| formula | symmetry | system | theory | remark | result |
|---|---|---|---|---|---|
| amorphous P55Hf23Ga22 oxide | - | - | ML-r2SCAN meta-GGA | a learned potential made the glass | DC dielectric constant 6.90 |
| CrSi₃ gate electrode on a-HfO₂ | - | - | ML-r2SCAN meta-GGA | a learned potential made the glass; this method failed a lab check | eWF 3.84 eV |
| CaBi₄Ti₄O₁₅ | #36 | - | ML-r2SCAN meta-GGA | - | effective mass (holes) 4.3 mₑ |
| 2L-BiPSe₃ | - | - | ML-r2SCAN+rVV10 | this method failed a lab check | separation energy per unit area 0.273 J/m^2 |
| KCoAs₃O₉ | #188 | - | ML-HSE06 hybrid DFT | - | estimated band-gap energy 3.68 eV |
| CaRhSi | #198 | rhodium–silicon anti-site defect pair, charge: 0 | ML-r2SCAN meta-GGA | - | energy cost of swapping two nearby atoms 2.03 eV |
| amorphous Ta₀.₄₆Hf₀.₃₃Si₀.₂₁O₂.₂₃ | - | - | ML-r2SCAN meta-GGA | a learned potential made the glass | DC dielectric constant 13.5 |
| Ru9Pd7Sb8 | Fm-3m | Ru and Pd on each other's sites, charge: 0 | ML-r2SCAN meta-GGA | - | energy cost of swapping two nearby atoms 0.26 eV |